Estimated by a model fitted to DFT

Compound	Method	Remark	Separation work [J/m2]
α-W(111) covered by VH2(111)	ML-estimated r2SCAN+rVV10	-	3.64
Y3TaO7(110) covered by Pt(111)	ML-estimated r2SCAN+rVV10	this method failed a lab check: work of separation	1.65
AuBr(001) covered by TiIr3(100)	ML-estimated r2SCAN+rVV10	this method failed a lab check: work of separation	1.11
InAs(100) covered by ThN(111)	ML-estimated r2SCAN+rVV10	this method failed a lab check: work of separation	2.11
SrTl(111) covered by WC(11-20)	ML-estimated r2SCAN+rVV10	-	2.52
LuIr2(111) covered by VP(10-10)	ML-estimated r2SCAN+rVV10	-	3.64
P63/mmc PdTe(0001) on I-42d CuGaTe2(110)	ML-estimated r2SCAN+rVV10	this method failed a lab check: work of separation	0.95
SrBi2Ta2O9(100) covered by Ge(100)	ML-estimated r2SCAN+rVV10	-	1.3